Machine-learning estimates, not calculations

Task: estimate the estimated r²SCAN+rVV10 result for ZnS(10-10) (P6_3mc) covered by RhTe(10-10) (P6_3/mmc) (remark: this method failed a lab check: work of separation).
Answer: work of separation 0.39 J/m²

Q: What does estimated r²SCAN+rVV10 give for Im-3m Na(100) on I4/mmm Pa(101)?
A: The work of separation is 1.13 J/m².

Q: What does estimated r²SCAN+rVV10 give for ZnSnF6(01-12) (R-3) covered by Si3Ge(112) (P-4m2) [diamond structure (110)]?
A: The work of separation is 0.93 J/m².

Task: estimate the estimated r²SCAN+rVV10 result for HoTl(100) (Pm-3m) covered by CoS2(100) (Pa-3).
Answer: work of separation 4.04 J/m²

Task: estimate the estimated r²SCAN+rVV10 result for Nb6C5(021) (C2/m) covered by ScB2(0001) (P6/mmm).
Answer: work of separation 4.25 J/m²

Q: What does estimated r²SCAN+rVV10 give for Y2BiO2(103) (I4/mmm) covered by ZrSi(010) (Cmcm)?
A: The work of separation is 1.32 J/m².

Q: What does estimated r²SCAN+rVV10 give for YZn(110) (Pm-3m) covered by ScPt(110) (Pm-3m)?
A: The work of separation is 2.33 J/m².

Task: estimate the estimated r²SCAN+rVV10 result for C(110) (Fd-3m) covered by RbI(110) (Fm-3m).
Answer: work of separation 0.36 J/m²

Task: estimate the estimated r²SCAN+rVV10 result for MgPd(111) (Pm-3m) covered by Zn(0001) (P6_3/mmc).
Answer: work of separation 2.6 J/m²

Task: estimate the estimated r²SCAN+rVV10 result for Rb2TeCl6(110) (Fm-3m) covered by YCrO3(100) (Pnma).
Answer: work of separation 0.6 J/m²

Task: estimate the estimated r²SCAN+rVV10 result for Fm-3m Rh(100) on I4/mcm Cr5B3(001).
Answer: work of separation 6.49 J/m²

Q: What does estimated r²SCAN+rVV10 give for Ru(0001) (P6_3/mmc) covered by Tl(10-11) (P6_3/mmc)?
A: The work of separation is 2.33 J/m².